Values estimated by a neural network for known or invented materials:

1. monoclinic CMg2N2O(010) surface (C2/m): ML-r2SCAN+rVV10 ionization energy 5.09 eV
2. tetragonal Ga3Pd2Sc2Zr (P-42m): ML-DFT-r2SCAN estimated band gap 0.00 eV
3. orthorhombic O8Sc2SeZr(100) surface (Cmmm), from the bulk band edges: ML-DFT-HSE06 ionization energy 8.11 eV
4. triclinic Mo6Pt6Sr6Ti2Zn15 (P1): ML-DFT-r2SCAN estimated band gap 0.00 eV